Estimated by a model fitted to DFT

According to surrogate HSE06, Fe migration by the interstitial mechanism in GaAs (space group F-43m) (zinc-blende, charge 0) has a migration barrier of 0.56 eV.